Surrogate-model predictions for known or invented materials (not first-principles results):

ML-r²SCAN with HSE06 band edges run on 6H-SiC(000-1) with an AuCu3 overlayer (remark: this method failed a lab check) finished: electron barrier = 1.15 eV
ML-r²SCAN with HSE06 band edges run on silicon(111) with an iridium oxide overlayer, with Sb segregation (remark: this method failed a lab check) finished: electron barrier = 0.39 eV
ML-r²SCAN with HSE06 band edges run on silicon(100) with a ScNi2Ga overlayer (remark: this method failed a lab check) finished: electron barrier = 0.23 eV
ML-r²SCAN with HSE06 band edges run on diamond(110) with a Nb2Se3 overlayer (remark: this method failed a lab check) finished: electron barrier = 3.79 eV
ML-r²SCAN with HSE06 band edges run on cadmium selenide (0001) with a VNi3 overlayer (remark: this method failed a lab check) finished: electron barrier = -0.40 eV
ML-r²SCAN with HSE06 band edges run on SrVO3 on c-BN(110) (remark: this method failed a lab check) finished: electron barrier = 3.57 eV
ML-r²SCAN with HSE06 band edges run on β-Ga2O3(-201) with a copper overlayer (remark: this method failed a lab check) finished: electron barrier = 0.96 eV
ML-r²SCAN with HSE06 band edges run on gallium arsenide (100) with a ZrIr2 overlayer (remark: this method failed a lab check) finished: electron barrier = 0.45 eV
ML-r²SCAN with HSE06 band edges run on diamond(110) with a palladium hydride overlayer (remark: this method failed a lab check) finished: electron barrier = 4.17 eV
ML-r²SCAN with HSE06 band edges run on germanium(100) with a palladium monotelluride overlayer (remark: this method failed a lab check) finished: electron barrier = 0.67 eV
ML-r²SCAN with HSE06 band edges run on c-BN(001) with a Ni3Sb overlayer (remark: this method failed a lab check) finished: electron barrier = 3.46 eV
ML-r²SCAN with HSE06 band edges run on AlGaAs2(110) with a titanium trialuminide overlayer (remark: this method failed a lab check) finished: electron barrier = 0.72 eV
ML-r²SCAN with HSE06 band edges run on Nb3In on AlGaN2(0001) (remark: this method failed a lab check) finished: electron barrier = 1.22 eV
ML-r²SCAN with HSE06 band edges run on cadmium sulfide (000-1) with a TiPt8 overlayer (remark: this method failed a lab check) finished: electron barrier = 0.42 eV
ML-r²SCAN with HSE06 band edges run on β-Ga2O3(100) with a trichromium silicide overlayer (remark: this method failed a lab check) finished: electron barrier = 0.34 eV
ML-r²SCAN with HSE06 band edges run on In on H-terminated diamond(001) (remark: this method failed a lab check) finished: electron barrier = 4.91 eV